Neural-network predictions for real and hypothetical materials (not calculations)

Formula & Space group & Case & Method & Remark & Result \\
\hline
In$_4$Sn$_3$O$_{12}$ & No. 2 & palladium interstitial (Pd$_{\mathrm{i}}$) & an ML model of the study of a defect (r2SCAN, against HSE06's band edges) & further charges may be stable & defect's formation energy in mid-gap, under the growth that favours it 0.60 eV \\
amorphous Sc-Sn-Zn-Al-O (cation ratio Sc:Sn:Zn:Al = 63:20:10:7) & - & - & ML-r2SCAN+rVV10 & a learned potential made the glass & density 4.63 g/cm³ \\
CuP$_2$Se & No. 61 & chlorine on the selenium site (Cl$_{\mathrm{Se}}$) & ML-DD-RSH-CAM & further charges may be stable & transition level above valence band (0/-1) 0.73 eV \\
Li16Ta15PO48 & Cm & - & ML-DFT (r2SCAN) & - & static permittivity 32.3 \\
Rb2KGaSb2 & Ibam & - & ML-r2SCAN+rVV10 & without LO-TO splitting & top optical phonon 185 cm-1 \\
Ba3AlNb3O12 & C2 & - & ML-DFT (r2SCAN) & - & predicted band gap 3.17 eV \\
Y4Al5Ge5Ir3Pt3 & Cmc21 & neutral Y vacancy, Y-rich & ML-DFT (r2SCAN) & - & defect formation energy 4.16 eV \\
La$_{12}$AlIn$_8$Si$_3$ & No. 38 & (0 0 1)-oriented surface & an ML model of the study of adsorption in HSE06+D4 (starting from r2SCAN's structures) & - & adsorption energy of H by HSE06+D4 -0.63 eV \\
Al$_3$ScSe$_6$ & No. 11 & - & ML-r2SCAN+rVV10 & - & predicted band gap 1.04 eV \\
Ba$_5$SrCa$_6$ & No. 65 & (2 2 1)-oriented surface & ML-RPBE & - & adsorption energy of N by RPBE -1.29 eV \\
amorphous Sr70Bi30 oxide & - & - & ML-r2SCAN+rVV10 & a learned potential made the glass & density 5.75 g/cm³ \\
Pt2AgIn & P4/mmm & - & ML-DFT (r2SCAN) & - & shear modulus 57 GPa \\
HfW$_2$(110)/Si$_2$N$_2$O(100) & - & - & ML-r2SCAN+rVV10 & this method failed a lab check & work of separation 4.02 J/m² \\
CsSrIn$_2$Ru$_2$Cl$_{11}$ & No. 159 & (0001)-oriented surface & ML-r2SCAN+rVV10 & - & surface energy 0.16 J/m2 \\
Pca21 HfO2(110) on F-43m LiZnN(110) & - & - & ML-r2SCAN+rVV10 with HSE06 band edges & - & valence offset (film less substrate) -2.42 eV \\
amorphous (Si$_{0.53}$Ti$_{0.47}$)O$_2$ & - & - & ML-DFT (r2SCAN) & a learned potential made the glass & formation energy -2.94 eV/atom \\
Cs$_3$Er$_4$TlO$_8$ & No. 12 & - & ML-DFT (r2SCAN) & - & electronic permittivity by r2SCAN 4.07 \\
CaSb$_2$S$_4$ & No. 166 & - & ML-HSEsol & - & predicted band gap 1.26 eV \\
AlMoO$_4$ & No. 109 & - & ML-r2SCAN+U and HSE06 & - & static permittivity 25.7 \\
BaBiScZrS$_6$ & No. 7 & - & ML-HSEsol & - & electronic permittivity 7.81 \\
Rh$_8$AuAl$_2$ & No. 86 & (2 1 0)-oriented surface & ML-DFT (r2SCAN) & - & work function 4.82 eV \\
amorphous Se79Y21 oxide & - & - & ML-DFT (r2SCAN) & a learned potential made the glass & predicted gap with tail states 3.26 eV \\
GaAsO$_4$ & No. 63 & (1 1 2)-oriented surface, from the bulk band edges & ML-DFT (r2SCAN) & - & ionization energy 8.47 eV \\
β-Al$_{0.75}$Ga$_{1.25}$O$_3$/β-Al$_{0.75}$In$_{0.25}$GaO$_3$ interface on β-Al$_{0.5}$Ga$_{1.5}$O$_3$($\bar{2}$01) & - & - & an ML model of a dielectric-dependent hybrid with spin–orbit coupling & this method failed a lab check & hole barrier from the first layer into the second -0.21 eV \\